These calculated values have been blurred a little, so none is exact

approximate HSE06 run on diamond cubic silicon, nearest-neighbor Bi_Si–Sb_Si pair finished: binding energy (positive = bound) for EF at the CBM = -0.01 eV
approximate HSE06 run on ordered Hf₀.₅Zr₀.₅O₂ (Pc, monoclinic), nearest-neighbor La_Hf–La_Hf pair, alloy in an ordered configuration (remark: the host may rearrange around La_Hf–La_Hf(0); La_Hf–La_Hf can rearrange into a lower defect) finished: binding energy (positive = bound) for neutral defects = 0.15 eV
approximate HSE06 run on monoclinic hafnia (P2₁/c, monoclinic), Ca_Hf defect (remark: the host may rearrange around Ca_Hf(0)) finished: E_CBM - E(2-/0) = 4.42 eV
approximate HSE06 run on wurtzite aluminum nitride (P6₃mc, hexagonal), nearest-neighbor Mg_Al–O_N pair finished: binding energy (positive = bound) for EF at midgap = 1.36 eV
approximate HSE06 run on monoclinic zirconium dioxide, nearest-neighbor Ta_Zr–v_O pair finished: binding energy (positive = bound) for EF at midgap = 0.01 eV
approximate HSE06 run on 4H-silicon carbide, nearest-neighbor N_C–Hᵢ pair finished: binding energy (positive = bound) for neutral defects = 2.65 eV
approximate HSE06 run on beta-silicon nitride (P6₃/m, hexagonal), nearest-neighbor B_Si–B_Si pair finished: binding energy (positive = bound) for B_Si[-] + B_Si[0] ⇌ (B_Si–B_Si)[-] = 0.31 eV
approximate HSE06 run on diamond-cubic Ge (Fd-3m), In on Ge's site next to In on Ge's site finished: binding energy (positive = bound) for In_Ge[-] + In_Ge[-] + 2 h⁺ ⇌ (In_Ge–In_Ge)[0] = -0.2 eV
approximate HSE06 run on wurtzite gallium(III) nitride (P6₃mc, hexagonal), nearest-neighbor Li_Ga–Hᵢ pair finished: acceptor ionization energy (-/0) = 0.31 eV
approximate HSE06 run on β-gallium(III) oxide (C2/m, monoclinic), nearest-neighbor C_O–Ge_Ga pair finished: binding energy (positive = bound) for C_O[0] + Ge_Ga[+] ⇌ (C_O–Ge_Ga)[+] = 0.63 eV
approximate r²SCAN run on BN (P63/mmc), Fe migration by the interstitial mechanism, hexagonal, charge 0, unpaired electrons: 2 finished: energy barrier for migration within the (0 0 1) plane = 1.28 eV
approximate HSE06 run on quartz (silicon dioxide) (P3₂21, trigonal), nearest-neighbor Ga_Si–Naᵢ pair (remark: the host may rearrange around Ga_Si–Na_i(-2); Ga_Si–Na_i(-2) may not be converged; some electrons of Ga_Si–Na_i(-2) may be the host's own; the host may rearrange around Na_i(-1)) finished: binding energy (positive = bound) for Ga_Si[-] + Naᵢ[-] ⇌ (Ga_Si–Naᵢ)[2-] = 0.41 eV